A fitted model's guesses for possibly hypothetical materials (not simulated directly).

With ML-r2SCAN+rVV10, we obtain for a cubic TbHg(110)/orthorhombic Ba2ZnBi2(010) stack (remark: this method failed a lab check) a work of separation of 0.9 J/m².